Approximate values: calculated results with some random noise added.

Approximate DFT (r2SCAN) predicts the energy to transfer the dopant from the Al₀.₂₅Ga₀.₇₅N interior to the interface for the Al₀.₂₅Ga₀.₇₅N/GaN(0001) heterojunction with an interfacial H interstitial (2.85×10¹⁴ atoms/cm²) to be about 0.05 eV.
We consider N replacing As at the interface between Al₀.₂₅Ga₀.₇₅As and the GaAs(001) substrate (0.78×10¹⁴ atoms/cm²), for which the approximate DFT (r2SCAN) energy to transfer the dopant from the Al₀.₂₅Ga₀.₇₅As interior to the interface is 0.1 eV.
Applied to substitutional Bi on the Si site at the GaP/Si(001) interface (1.69×10¹⁴ atoms/cm²), approximate DFT (r2SCAN) gives the ΔE_seg (bulk Si → interface) as about 0.04 eV.
The ΔE_seg (bulk Si → interface) that approximate hybrid DFT (HSE06) assigns to substitutional Be on Ge or Si sites at the Si₀.₇₅Ge₀.₂₅/Si(001) interface (1.69×10¹⁴ atoms/cm²) (remark: the alloy is an ordered stand-in) is about -0.30 eV.
What does approximate DFT (r2SCAN) give for the ΔE_seg (bulk Si → interface) of H as an interstitial at the interface of Si0.75Ge0.25 on Si(110) (1.19×10¹⁴ per cm²) (remark: the alloy is an ordered stand-in)? -0.07 eV.
